Surrogate-model predictions

| Crystal | Functional | W_sep [J/m2] |
|---|---|---|
| Pm-3m HfIr3(110) on Pm-3m LaMg(100) | ML-r2SCAN+rVV10 | 4.1 |
| I4/mcm Pt3Ge(211) on Pm-3m Fe4N(111) | ML-r2SCAN+rVV10 | 4.28 |